Machine-learning estimates, not calculations

Calculations on hexagonal TaS2(0001) on cubic ZrB12(111) with ML-r²SCAN+rVV10 yield a work of separation per unit area of 1.49 J/m^2.